Machine-learning estimates, not calculations

1. monoclinic hafnium oxide, Li atom occupying a Hf lattice site adjacent to N at an interstitial site: ML-predicted HSE06 binding energy (positive if they attract) (Li_Hf(0) + N_i(+2) → Li_Hf–N_i(+2)) 2.96 eV